These calculated values have been blurred a little, so none is exact

## diamond cubic Si (Fd-3m), In on Si's site next to Pt on Si's site
approximate HSE06 hybrid DFT results
binding energy (energy released on pairing) for In_Si¹⁻ + Pt_Si¹⁺ → (In_Si-Pt_Si)⁰: 1.18 eV

## ordered Hf0.5Zr0.5O2 (Pc, monoclinic), nitrogen-for-oxygen substitution next to a lanthanum-for-hafnium substitution (NO–LaHf), an ordered alloy
approximate HSE06 hybrid DFT results
remark: La_Hf–N_O(+4) has rearranged away from the named sites; La_Hf–N_O(+4) may not be converged; the host may rearrange around N_O(+5); N_O(+5) may not be converged
binding energy (energy released on pairing) for La_Hf¹⁻ + N_O⁵⁺ → (La_Hf-N_O)⁴⁺: 0.96 eV